Predictions of a model fitted to DFT for known or invented materials:

According to ML-r2SCAN meta-GGA, Zr8HfSb5 [I-4] has a formation energy of -0.71 eV/atom. According to ML-r2SCAN meta-GGA, PdPt2H2 [P6/mmm] has a resistivity at 300 K of 8.9 μΩ cm.